Predictions of a model fitted to DFT for possibly hypothetical materials (not calculations).

Q: What does ML-r2SCAN+rVV10 with HSE06 band edges give for Ru(10$\bar{1}$0)/GaS monolayer (remark: this method failed a lab check)?
A: The electron barrier is 0.90 eV.

Q: What does ML-r2SCAN+rVV10 with HSE06 band edges give for Zn(0001)/BiOI monolayer (remark: this method failed a lab check)?
A: The electron barrier is -0.33 eV.

Q: What does ML-r2SCAN+rVV10 with HSE06 band edges give for Ti$_{3}$C$_{2}$Cl$_{2}$/phosphorene monolayer (remark: this method failed a lab check)?
A: The electron barrier is 0.72 eV.

Task: estimate the ML-r2SCAN+rVV10 with HSE06 band edges result for Sn(100)/BiOBr monolayer (remark: this method failed a lab check).
Answer: electron barrier -0.33 eV

Task: estimate the ML-r2SCAN+rVV10 with HSE06 band edges result for Ag(111)/PbI$_{2}$ monolayer (remark: this method failed a lab check).
Answer: electron barrier -0.25 eV

Q: What does ML-r2SCAN+rVV10 with HSE06 band edges give for monolayer PtSe2 on Ru(10-11) (remark: this method failed a lab check)?
A: The electron barrier is 1.23 eV.

Q: What does ML-r2SCAN+rVV10 with HSE06 band edges give for monolayer ZrNCl on Pd(111) (remark: this method failed a lab check)?
A: The electron barrier is 0.27 eV.

Task: estimate the ML-r2SCAN+rVV10 with HSE06 band edges result for monolayer GaS on Pd(100) (remark: this method failed a lab check).
Answer: electron barrier 1.15 eV

Task: estimate the ML-r2SCAN+rVV10 with HSE06 band edges result for monolayer PbI2 on Zn(10-10) (remark: this method failed a lab check).
Answer: electron barrier 0.01 eV

Task: estimate the ML-r2SCAN+rVV10 with HSE06 band edges result for monolayer Bi2Se3 on RuO2(110) (remark: this method failed a lab check).
Answer: electron barrier -0.09 eV

Q: What does ML-r2SCAN+rVV10 with HSE06 band edges give for CoSi$_{2}$(110)/arsenene monolayer (remark: this method failed a lab check)?
A: The electron barrier is 0.74 eV.

Task: estimate the ML-r2SCAN+rVV10 with HSE06 band edges result for monolayer InSe on As(01-12) (remark: this method failed a lab check).
Answer: electron barrier 0.43 eV

Task: estimate the ML-r2SCAN+rVV10 with HSE06 band edges result for TaN(100)/InSe monolayer (remark: this method failed a lab check).
Answer: electron barrier 0.59 eV

Q: What does ML-r2SCAN+rVV10 with HSE06 band edges give for ZrC(100)/h-BN monolayer (remark: this method failed a lab check)?
A: The electron barrier is 2.40 eV.

Q: What does ML-r2SCAN+rVV10 with HSE06 band edges give for Zr(10$\bar{1}$0)/antimonene monolayer (remark: this method failed a lab check)?
A: The electron barrier is 1.25 eV.

Task: estimate the ML-r2SCAN+rVV10 with HSE06 band edges result for PdTe$_{2}$/HfSe$_{2}$ monolayer (remark: this method failed a lab check).
Answer: electron barrier 0.27 eV